# Neural-network predictions for materials that may not exist

We ran ML-r²SCAN shifted to the HSE06 gap on Ba<sub>4</sub>CaTiNb<sub>2</sub>O<sub>12</sub> [P6<sub>3</sub>mc] and found that its Δn(λ → ∞) is 0.039.

We ran ML-r²SCAN+rVV10 shifted to the HSE06 gap on C<sub>12</sub>H<sub>10</sub>CuIN<sub>4</sub> [P-1] and found that its Δn(λ → ∞) is 0.34.

When Rb2PrI5 [Pnma] is calculated with ML-r²SCAN+rVV10 shifted to the HSE06 gap, the Δn(λ → ∞) is 0.0186.

We ran ML-r²SCAN+rVV10 shifted to the HSE06 gap on NaBiH2Br8 [P-1] and found that its Δn(λ → ∞) is 0.154.